Estimated by a model fitted to DFT

formula & method & remark & work of separation [J/m²] \\
\hline
P-1 Fe3Al2Si3(001) on Fm-3m LuN(100) & surrogate r2SCAN+rVV10 & - & 2.09 \\
TiIr3(111) with an Ir3Si(101) overlayer & surrogate r2SCAN+rVV10 & - & 5.64 \\
ZnTe(100) with a Hf3Te2(001) overlayer & surrogate r2SCAN+rVV10 & this method failed a lab check: work of separation & 0.28 \\
Fm-3m TaC(100) on P63/mmc BaAgSb(0001) & surrogate r2SCAN+rVV10 & this method failed a lab check: work of separation & 0.57 \\
BaF2(111) with a Zn(0001) overlayer & surrogate r2SCAN+rVV10 & this method failed a lab check: work of separation & 0.51 \\
SiC(110) (F-43m) with a Be(0001) overlayer & surrogate r2SCAN+rVV10 & this method failed a lab check: work of separation & 2.76 \\
SiO2(101) (I-42d) with an Al(111) overlayer & surrogate r2SCAN+rVV10 & this method failed a lab check: work of separation & 1.91 \\
La2Zr2O7(110) with a Mo(110) overlayer & surrogate r2SCAN+rVV10 & this method failed a lab check: work of separation & 1.06 \\
Ba(110) on Sr-terminated SrVO3(001) & surrogate r2SCAN+rVV10 & this method has passed no lab check, and failed one on pairs that react & 0.79 \\
Cu(111) with an Os(10-11) overlayer & surrogate r2SCAN+rVV10 & - & 4.29 \\
K(110) on Ta-ended Ta2B(001) (CuAl2 structure) & surrogate r2SCAN+rVV10 & this method has passed no lab check, and failed one on pairs that react & 1.14 \\
SiO2(001) (I-42d) with a TiSi(210) overlayer & surrogate r2SCAN+rVV10 & this method failed a lab check: work of separation & 2.03 \\